None of the values below was calculated or measured; each is a machine-learned estimate of what the named method would yield. Some random noise has been added.

Next is the Mn_i defect at the buried interface of amorphous Al0.8Y0.2O1.5-covered Ge(001) (remark: an idealized interface; a learned potential made the glass), where ML-r2SCAN puts the minimum segregation energy (interface minus semiconductor interior, at the most favourable site) at about -1.22 eV.
When the interface between Cu(001) and Fe2P-type Pd2Si(11-21) containing 1.3e15 atoms/cm² of B (remark: not checked against measurements) is treated with ML-r2SCAN, the relaxed work of separation (cost per unit area of detaching the film, with the impurity on the more favourable face) is 1.7 J/m2.
ML-r2SCAN+rVV10 predicts the work of separation for the Sn(100)/TaN(10-10) (tungsten carbide structure) boundary decorated with 13.2 atoms/nm² of C (remark: this method has passed no lab check, and failed one on pairs that react) to be 0.7 J/m².
If ML-r2SCAN is used for one B atom in place of a host Si atom where HfH2 (relaxed from COD 2310961) meets Si(111) (remark: an idealized interface), the resulting segregation energy (final minus initial energy as the dopant leaves the semiconductor interior for the best interface site) is about -0.49 eV.
The ML-r2SCAN result for the segregation energy of Ge substituting for Si at an interface site in the LaB6/Si(111) stack (remark: an idealized interface) is 0.3 eV.
According to ML-HSE06, the pair dissociation energy (energy needed to split the neutral pair into isolated neutral defects) for the first-neighbour pair formed by a single Mn interstitial and interstitial Ti in rhombohedral LaAlO3 equals about 2.4 eV.
This section concerns ZrSiO4 (I41/amd) containing substitutional P on the Zr site and the W_i defect as nearest neighbours, whose pair dissociation energy (energy needed to split the neutral pair into isolated neutral defects) in ML-HSE06 is 4.1 eV.
Q: What is the ML-HSE06 defect binding energy (pair and separate parts all uncharged, positive means bound) for substitutional Sb on the Sc site directly beside the Sc monovacancy in bixbyite Sc2O3? A: 6.1 eV.
Our ML-r2SCAN+rVV10 estimate of the film-substrate work of separation (including relaxation, with the impurity remaining on the surface where it is more stable) for a film of Fe(110) on BaO-ended cubic perovskite-type BaTiO3(001) with Ti at 9.5 atoms per nm² at the interface (remark: this method failed a lab check: a work of adhesion's change between two substrates) is 1.1 J/m².
The ML-r2SCAN result for the interfacial work of separation of an overlayer of Bi(0001) on ZrO2(101) (tetragonal zirconia structure) with 5.1e14 O atoms per square centimetre at the buried interface (remark: not checked against measurements) is 0.02 J/m².
For an extra Ta atom between lattice sites with the Cr interstitial as its nearest neighbour in θ-Al2O3, we find the ML-HSE06 pair dissociation energy (energy needed to split the neutral pair into isolated neutral defects) to be 2.1 eV.
For the Bi(0001)-on-Ti-ended TiB2(0001) (aluminium diboride structure) interface carrying C at a coverage of 2.14 ML (remark: not checked against measurements), the ML-r2SCAN work of separation after relaxation is about 0.3 J/m².
